Estimates, from a fitted model

Columns: ML-estimated volume modulus [GPa]; ML-estimated melting temperature [K]
GaO<sub>3</sub>Sm is 190 2025
SbS<sub>2</sub> is 29 813
Sr<sub>5</sub>P<sub>4</sub> (No. 62) is 47 1747
Ti<sub>2</sub>BS (No. 194) is 160 2242
Tb<sub>2</sub>OS<sub>1.94</sub>Se<sub>0.06</sub> is 100 1959
LiNiAs is 77 1146
Dy2In4Pt is 80 1523
Al<sub>1.002</sub>Co<sub>0.0004</sub>Fe<sub>0.0026</sub>HO<sub>2</sub> is 150 1410
BiSeCl is 30 804
PrPt<sub>4</sub> is 180 2202
As2S8Pt3 is 24 936
SrYbGe<sub>4</sub>N<sub>7</sub> is 150 2029
K<sub>3</sub>BH<sub>6</sub> is 15 757
ZrSeMn is 100 1806
AlBV is 180 2086
RbSrF3 is 43 1373